These calculated values have been blurred a little, so none is exact

m-HfO2, 1NN complex of one C atom in place of a host O atom with substitutional W on the Hf site
functional: approximate HSE06
remark: C_O–W_Hf can rearrange into a lower defect
(0/-1) level measured from the valence band maximum: 4.07 eV

bixbyite In2O3 (Ia-3), Mg_In-V_In pair
functional: approximate HSE06
remark: Mg_In–v_In(-4) may not be converged
transition level for -3/-4 relative to the VBM: 2.65 eV

wurtzite AlN (P63mc), Sc_Al substitutional defect adjacent to a vacancy left by a missing Al atom
functional: approximate HSE06
remark: Sc_Al–v_Al can rearrange into a lower defect
ε(0/-1) above the valence band maximum: 2.05 eV

β-Ga2O3, V_Ga defect as a nearest neighbour of S on the O sublattice
functional: approximate HSE06
remark: S_O–v_Ga can rearrange into a lower defect
E(0/-1) − E_VBM: 2.47 eV

4H-SiC, C interstitial as a nearest neighbour of the C_i defect
functional: approximate HSE06
+1/0 level relative to the VBM: 1.2 eV

HfZrO4 (Pc), substitutional Sc on the Hf site immediately neighbouring Mg on the Hf sublattice, an ordered alloy
functional: approximate HSE06
remark: the host may rearrange around Mg_Hf–Sc_Hf(0)
E(0/-1) − E_VBM: 0.82 eV

β-Si3N4 (P63/m), H_i-H_i complex
functional: approximate HSE06
transition level above valence band (0/-2): 5.26 eV

anatase (TiO2), Al_Ti-Mg_Ti pair
functional: approximate HSE06
remark: the host may rearrange around Al_Ti–Mg_Ti(+1); a lower state of Al_Ti–Mg_Ti(+1) may be missing; the host may rearrange around Al_Ti–Mg_Ti(0)
E(+1/0) − E_VBM: 0.8 eV

crystalline InGaZnO4, with Ga and Zn ordered in rows, fluorine substituting for oxygen paired with a hydrogen interstitial
functional: approximate HSE06
remark: at or just beyond a band edge in HSE06
transition level above valence band (+2/0): 3.04 eV

rutile SnO2, vacant O site and a single Zn atom replacing Sn side by side
functional: approximate HSE06
+2/+1 thermodynamic level (from VBM): 0.49 eV

diamond cubic Si (Fd-3m), Zn atom occupying a Si site beside Zn on the Si site
functional: approximate HSE06
0/-1 level, VBM-referenced: 0.31 eV

θ-Al2O3, single H interstitial as a nearest neighbour of Hf substituting for Al
functional: approximate HSE06
0/-1 charge-state transition energy above the VBM: 6.51 eV

hexagonal La2O3, nearest-neighbor pair of a vacant O site and Si substituting for La
functional: approximate HSE06
remark: the host may rearrange around Si_La–v_O(-3)
E(-2/-3) − E_VBM: 5 eV

diamond (C), Sn_C-H_i complex
functional: approximate HSE06
transition level for 0/-1 relative to the VBM: 3.73 eV

cubic GaAs, O_As-Si_Ga complex
functional: approximate HSE06
remark: O_As–Si_Ga(-2) has rearranged away from the named sites
energy of the 0/-2 transition above the valence band top: 0.94 eV

orthorhombic Si2N2O, nearest-neighbour configuration of substitutional C on the N site and a single P atom replacing Si
functional: approximate HSE06
ε(+1/0) referenced to the valence band edge: 1.18 eV

hafnon (HfSiO4), Ti on the Hf site next to a vacancy on the O site
functional: approximate HSE06
transition level for -1/-2 relative to the VBM: 5.98 eV

zinc-blende CdTe, 1NN complex of substitutional Na on the Cd site with the Cd monovacancy
functional: approximate HSE06
ε(0/-1) referenced to the valence band edge: 0.18 eV

3C-GaP, Cd_Ga-V_P pair
functional: approximate HSE06
-1/-2 thermodynamic level (from VBM): 1.3 eV

α-quartz SiO2, Mg substituting for Si in the first coordination shell of Mg on the Si sublattice
functional: approximate HSE06
remark: Mg_Si–Mg_Si can rearrange into a lower defect
-1/-2 ionization level above the VBM: 4.32 eV